Surrogate-model predictions

| formula | theory | remark | interfacial work of separation [J/m^2] |
|---|---|---|---|
| InGaAs2(100) [zincblende (110)]/CuAlTe2(001) junction | ML-r2SCAN+rVV10 | - | 0.8 |
| Al3Sc(111)–ZnF2(110) interface | ML-r2SCAN+rVV10 | this method failed a lab check: a work of adhesion's change between two substrates | 1 |
| ZrPtGe(001)/ScTe(10-10) junction | ML-r2SCAN+rVV10 | - | 1.6 |
| Im-3m W(100) on I-42m V3S(110) | ML-r2SCAN+rVV10 | - | 6 |
| Dy2O2Te(101)/RbPrSe2(0001) junction | ML-r2SCAN+rVV10 | - | 0.4 |
| Pt(110)/SrGa4O7(001) junction | ML-r2SCAN+rVV10 | this method failed a lab check: work of separation | 2 |
| Cu3Ge(001)/MgAg(111) junction | ML-r2SCAN+rVV10 | - | 2.2 |
| Ta2Se(001)/Al(111) junction | ML-r2SCAN+rVV10 | - | 0.6 |